Q: What does ML-DFT-r2SCAN give for orthorhombic TaVB2 in Amm2, No. 38?
A: The modulus of elasticity in shear is 236 GPa.